Machine-learning estimates, not calculations

| Formula | Functional | Remark | Work of separation [J/m²] |
|---|---|---|---|
| TaSe3(10-1) (P21/m) grown on MgI2(0001) (P-3m1) | surrogate r2SCAN+rVV10 | this method failed a lab check: work of separation | 0.2 |
| PtIn2(111) (Fm-3m) grown on KNdS2(10-11) (R-3m) | surrogate r2SCAN+rVV10 | this method failed a lab check: work of separation | 0.6 |
| Pb(100) (Fm-3m) grown on BaBr2(100) (Pnma) | surrogate r2SCAN+rVV10 | this method failed a lab check: work of separation | 0.3 |
| Fm-3m Co2FeSi(111) on Pnma Pt3Ge2(100) | surrogate r2SCAN+rVV10 | - | 4.2 |
| IrGe(011) (Pnma) grown on Zn(0001) (P63/mmc) | surrogate r2SCAN+rVV10 | - | 1.9 |
| InN(10-10) (P63mc) grown on CaGeN2(110) (I-42d) | surrogate r2SCAN+rVV10 | - | 1.3 |
| CoAl(110) on Al-ended LiAlO2(101) (γ-LiAlO2 structure) | surrogate r2SCAN+rVV10 | this method failed a lab check: a work of adhesion's change between two substrates | 1.6 |
| P63/mmc VP(10-10) on Pm-3m HoRh(110) | surrogate r2SCAN+rVV10 | - | 2.9 |
| CuGaSe2(101) (I-42d) grown on Sr2B2O5(100) (P21/c) | surrogate r2SCAN+rVV10 | - | 1.1 |
| BeF2(10-10) (P3121) grown on CoO(100) (Fm-3m) | surrogate r2SCAN+rVV10 | - | 1 |
| CuZn(110) on B-ended VB2(0001) (aluminium diboride structure) | surrogate r2SCAN+rVV10 | this method has passed no lab check, and failed one on pairs that react | 3.1 |
| Ni3S2(01-12) (R32) grown on TiC(100) (Fm-3m) | surrogate r2SCAN+rVV10 | - | 2.6 |
| BaAg2(011) (Imma) grown on CuSe2(010) (Pnnm) | surrogate r2SCAN+rVV10 | - | 1.5 |
| WP2(010) (Cmc21) grown on Mo5Ge3(100) (I4/mcm) | surrogate r2SCAN+rVV10 | - | 2.2 |
| Pa-3 CuS2(110) on Pm-3m BaNbO3(110) | surrogate r2SCAN+rVV10 | - | 2 |
| YNi2(111) (Fd-3m) grown on TaNi2(001) (I4/mmm) | surrogate r2SCAN+rVV10 | - | 3.6 |
| Pd(110) (Fm-3m) grown on Rb2PtC2(10-10) (P-3m1) | surrogate r2SCAN+rVV10 | this method failed a lab check: work of separation | 0.7 |
| ScPtSb(100) (F-43m) grown on Cu2HgSiTe4(001) (I-42m) | surrogate r2SCAN+rVV10 | - | 1.3 |
| B-terminated ScB2(11−21) (aluminium diboride type)/Sr(111) interface | surrogate r2SCAN+rVV10 | this method has passed no lab check, and failed one on pairs that react | 2.2 |
| CuGaSe2(110) (I-42d) grown on ZnAs(010) (Pbca) | surrogate r2SCAN+rVV10 | - | 0.7 |
| SrN2O6(100) (Pa-3) grown on MoO3(100) (Pnma) | surrogate r2SCAN+rVV10 | - | 0.2 |
| PdAs2(100) (Pa-3) grown on Li3TaO4(001) (C2/c) | surrogate r2SCAN+rVV10 | this method failed a lab check: work of separation | 0.7 |
| NdZn(100) (Pm-3m) grown on MoTe2(0001) (P63/mmc) | surrogate r2SCAN+rVV10 | this method failed a lab check: work of separation | 1.3 |
| P-3m1 Tm2O2S(0001) on F-43m ZnS(111)B | surrogate r2SCAN+rVV10 | - | 0.6 |